Output of a DFT surrogate for possibly hypothetical materials (not calculations):

Task: estimate the ML-r²SCAN+rVV10 result for Cu<sub>9</sub>Si<sub>12</sub>Sn<sub>4</sub>Ir<sub>4</sub>Pd<sub>3</sub> [P-1, no. 2].
Answer: formation energy per atom -0.3 eV atom⁻¹

Q: What does ML-r²SCAN with HSE06 band edges give for an O monovacancy (v<sub>O</sub>) in ordered Na<sub>0.5</sub>Li<sub>0.5</sub>CaVO<sub>4</sub> [P-1, no. 2] (remark: further charges may be stable)?
A: The (0/+) level relative to the valence band maximum is 4.2 eV.

Task: estimate the ML-HSE06 + spin-orbit coupling result for the In<sub>0.1875</sub>Al<sub>0.0625</sub>Ga<sub>0.75</sub>As/AlGaP (Al content 18.75%) heterojunction on a (001) GaAs substrate (remark: this method failed a lab check).
Answer: CBO (Al<sub>0.1875</sub>Ga<sub>0.8125</sub>P relative to In<sub>0.1875</sub>Al<sub>0.0625</sub>Ga<sub>0.75</sub>As) 0.1 eV

Q: What does ML-r²SCAN+rVV10 give for cubic Fe (100) on top of orthorhombic GeSe (100) (remark: this method failed a lab check)?
A: The W<sub>sep</sub> is 1.9 J m-2.

Task: estimate the ML-r²SCAN with HSE06 band edges result for the LaIr<sub>2</sub>/ZnTe (110) contact (remark: this method failed a lab check).
Answer: E<sub>c</sub> − E<sub>F</sub> at the interface 0.9 eV

Task: estimate the ML-r²SCAN+U result for Lu and Mn on each other's sites in Lu3MnO7 [P21] (charge: 0).
Answer: antisite pair formation energy (nearby sites) 1.9 eV

Task: estimate the ML-r²SCAN+U result for lithium nickel phosphate (LiNiPO<sub>4</sub>) [Pbcn, no. 60] (calculated at 300 K).
Answer: k<sub>L</sub> (no isotope scattering) 7 W/m·K

Task: estimate the ML-r²SCAN+U+rVV10 result for ordered Ti<sub>3</sub>Mn<sub>2</sub>VI<sub>1.5</sub>Cl<sub>10.5</sub> [Pc, no. 7].
Answer: hole eff. mass 15 m_e